Estimates, from a fitted model

# ML-estimated band gap [eV]; ML-estimated bulk modulus B [GPa]; ML-estimated point of fusion [K]; ML-estimated Debye temperature [K]
Ga4Ca2Si5O18 = 6.22 94 1713 480
Ba7ZrBBrO10 = 4.28 68 1860 270
Y(AgTe)3 = 0.63 44.5 1208 170
SrRh4In2Ge4 = 0.42 121 1433 290
In0.06Ga0.94N = 3.03 191 2114 600
LiCaSb3S6 = 1.68 33.5 936 240
Al0.03GaFe0.97O3 = 2.33 210 1667 580
Cs2SnBr1.42Cl4.58 = 4.02 10.3 776 130